Values estimated by a neural network for possibly hypothetical materials.

With ML-r2SCAN+D4, we obtain for a (001) slab of GaTeBr (Pnma) an ionization potential of 6.6 eV.
Calculations on a-In0.41Zn0.32Sn0.16Mg0.11Ox with ML-r2SCAN+rVV10 (remark: a learned potential made the glass) yield a formation energy of -1.8 eV/atom.